Surrogate-model predictions

According to surrogate r²SCAN+rVV10, I-43d Y2C3(100) on P4/mmm SrNb4O6(001) has a work of separation of 1.7 J/m². At the surrogate r²SCAN+rVV10 level, Ibam Ba2ZnAs2(110) on P-3m1 CaMg2Sb2(0001) shows a work of separation of 0.8 J/m². According to surrogate r²SCAN+rVV10, fcc Cu(111)/rhombohedral RbIO3(11-20) (remark: this method failed a lab check: work of separation) has a work of separation of 0.8 J/m². At the surrogate r²SCAN+rVV10 level, δ-Ni2Si(101)/rhombohedral Ca2PI(0001) (remark: this method failed a lab check: work of separation) shows a work of separation of 0.5 J/m². At the surrogate r²SCAN+rVV10 level, cubic LaN(100)/rhombohedral MgTiO3(01-12) shows a work of separation of 2.6 J/m². According to surrogate r²SCAN+rVV10, hexagonal Sc2O2S(0001)/trigonal Pd3P2S8(0001) has a work of separation of 0.1 J/m². At the surrogate r²SCAN+rVV10 level, the La(001)/HfO2(210) (polar orthorhombic hafnia type) interface (remark: this method failed a lab check: a work of adhesion's change between two substrates) shows a work of separation of 1.7 J/m². At the surrogate r²SCAN+rVV10 level, orthorhombic Zr2Se(010)/hexagonal Mg(0001) shows a work of separation of 1.6 J/m².